MgSnP2 [I-42d], (110) surface by an ML model of the study of adsorption in HSE06 (starting from r²SCAN's structures) => adsorption energy of CO by HSE06 -0.5 eV
monoclinic Sc₂Ni₂Cu [C2/c, No. 15] by ML-r²SCAN => plasma frequency 3.0 eV
amorphous Hf₀.₈Zn₀.₁₆Al₀.₀₄O₁.₈₂ by ML-r²SCAN (remark: a learned potential made the glass) => static dielectric constant 18
orthorhombic AlBAsPS₈ [Amm2, No. 38] by ML-HSE06 => estimated band gap 2.9 eV
hexagonal P₅Sn₃Te (213̄0) surface [P6₃/mcm, No. 193] by ML-r²SCAN+rVV10 => work function 4.5 eV
Cs2Bi2V2TeO12 [P-6c2] by ML-r²SCAN => shear modulus 25 GPa
orthorhombic Sc₆GeS₄ [Cmcm, No. 63] by ML-r²SCAN, quasi-harmonic to first order => mean linear thermal expansion at 300 K by r2SCAN 12 10⁻⁶/K
cubic SnTe(100)/cubic Si(110) heterointerface, fit 3 by ML-r²SCAN+rVV10 with HSE06 band edges => valence offset (film less substrate) 0.6 eV
monoclinic ZnCrO₄ (zinc chromate(VI)) [P2/c, No. 13] by ML-r²SCANh (remark: without LO-TO splitting) => top optical phonon 898 cm-1
triclinic C₂₄H₁₆Cl₂CuNb₂O₄ [P1̄, No. 2] by ML-r²SCAN+rVV10 => bulk modulus 15 GPa
amorphous Nb₀.₄₄Zr₀.₃P₀.₂₆O₂.₃₅ by ML-r²SCAN+rVV10 (remark: a learned potential made the glass) => formation energy -3.0 eV/atom
orthorhombic KCr₂CuO₄ (131) surface [Cmcm, No. 63] by ML-r²SCAN+rVV10 => surface energy 1.2 J/m2
ZnSe/AlGaAs (Al content 62.5%) heterojunction (substrate: GaAs(001)) by ML-HSE06 + SOC (remark: this method failed a lab check) => electron barrier from the first layer into the second 0.3 eV
trigonal AgTcTeO₆ [P312, No. 149] by ML-r²SCAN+U => energy of formation -1.1 eV/atom
orthorhombic Sc₈In₂SeN₃ [Pmmn, No. 59], single In ↔ Sc site swap, charge: 0 by ML-r²SCAN => energy to exchange two nearby atoms 3.5 eV
amorphous Ta–B (75 at.% Ta and 25 at.% B) by ML-r²SCAN (remark: a learned potential made the glass; the modulus is about 15% above a fully relaxed glass's) => Young's modulus 204 GPa